1. Ta₇Hf₆Si₃As₄C₄ (P3m1, trigonal): ML-r²SCAN energy of the lowest plasmon mode 21 eV
2. Al3GaFe4Mo4 (P1): ML-r²SCAN energy of the lowest plasmon mode 20 eV
3. Al₄ZrC₄ (P3̄m1, trigonal): ML-r²SCAN energy of the lowest plasmon mode 17 eV
4. Ga₃TcCa (Cmcm, orthorhombic): ML-r²SCAN energy of the lowest plasmon mode 15 eV
5. RuRh4In5 (P4/mmm): ML-r²SCAN energy of the lowest plasmon mode 13 eV
6. Ag₅Zr₅Sc (C2/m, monoclinic): ML-r²SCAN energy of the lowest plasmon mode 12 eV
7. Sn₃Sr₈AsTe₄ (R3̄m, rhombohedral): ML-r²SCAN energy of the lowest plasmon mode 11 eV
8. Pd₃In₇Ti₈Mg₃Ba₂ (I4̄, tetragonal): ML-r²SCAN energy of the lowest plasmon mode 12 eV
9. BePt₉Ir₇Si₇ (R3m, rhombohedral): ML-r²SCAN energy of the lowest plasmon mode 22 eV
10. Ca8P5S (I-4): ML-r2SCAN+rVV10 energy of the lowest plasmon mode 8 eV
11. MnNi₄SbTeMo₅ (R3m, rhombohedral): ML-r²SCAN energy of the lowest plasmon mode 19 eV
12. Zn2InBi2 (Cmc21): ML-r2SCAN+rVV10 energy of the lowest plasmon mode 12 eV
13. Al₂Pt₉Ta (P4/mmm, tetragonal): ML-r²SCAN energy of the lowest plasmon mode 21 eV
14. Al₆Ga₂Y (C2/m, monoclinic): ML-r²SCAN energy of the lowest plasmon mode 15 eV
15. Sb₃In₂Sn₄ (C2/m, monoclinic): ML-r²SCAN energy of the lowest plasmon mode 14 eV
16. Cd₂HfY (P4/mmm, tetragonal): ML-r²SCAN energy of the lowest plasmon mode 12 eV